Values estimated by a neural network for real and hypothetical materials (not simulated directly):

diamond(110) with a Pd overlayer; ML-r2SCAN meta-GGA; interface energy 3.78 J/m²